{"compound": "bilayer SiAs", "method": "ML-r²SCAN+rVV10", "remark": "this method failed a lab check", "work of separation [J/m²]": 0.257}
{"compound": "(110) HgCr2O4 surface", "space_group": "No. 227", "method": "ML-r2SCAN", "ionization energy [eV]": 4.71}
{"compound": "BaCrN3", "space_group": "Cmcm", "method": "ML-r2SCAN", "estimated band gap [eV]": 0.00}
{"compound": "Pbca PdS2(001) on I4/mmm K2HgO2(001)", "method": "ML-r²SCAN+rVV10", "remark": "this method failed a lab check", "work of separation [J/m²]": 0.28}
{"compound": "(10-12) Ba2RaO3 surface", "space_group": "No. 164", "system": "from the bulk band edges", "method": "ML-HSE06", "ionization energy [eV]": 3.92}
{"compound": "SiO2(101) [P41212]/Ag2SO4(001) [Fddd] heterojunction", "method": "ML-r²SCAN+rVV10 with HSE06 band edges", "valence offset (film less substrate) [eV]": -2.05}
{"compound": "CsH4F5", "space_group": "No. 88", "system": "Cs vacancy defect (Vac_Cs)", "method": "ML-HSE06", "remark": "further charges may be stable", "transition level above valence band (0/-1) [eV]": 2.28}
{"compound": "WOCl4", "space_group": "I4", "method": "ML-HSE06", "electronic permittivity": 3.86}